Ag₃In (110) in Pm-3n; ML-r2SCAN; work function Φ 4.27 eV
Si₅Sr₂V₃ (011) in Ibam; ML-r2SCAN; work function Φ 3.54 eV
RbHg2F8 in P-1, (01-1) surface; ML-r2SCAN; work function Φ 7.00 eV
AsKOsRu₄V₂ (113) in Fmm2; ML-r2SCAN; work function Φ 3.27 eV
AgMnZn₄ (103) in P4/mmm; ML-r2SCAN; work function Φ 4.39 eV
ScZr2Mo3 in R-3, (21-34) surface; ML-r2SCAN+rVV10; work function Φ 3.56 eV
Cu₃Sb₃Y (0001) in P6₃/m; ML-r2SCAN+rVV10; work function Φ 4.66 eV
La5AuTe4 in I4/mmm, (001) surface; ML-r2SCAN; work function Φ 2.78 eV
HfSrFeSi4 in Cmcm, (010) surface; ML-r2SCAN; work function Φ 3.29 eV
BiLa₄MgSb₂Te₄ (112) in P-4m2; ML-r2SCAN+rVV10; work function Φ 3.77 eV
MoRu₂V₅ (112) in I4/mmm; ML-r2SCAN; work function Φ 4.02 eV
ScMoCa2 in Pnma, (100) surface; ML-PBEsol; work function Φ 2.71 eV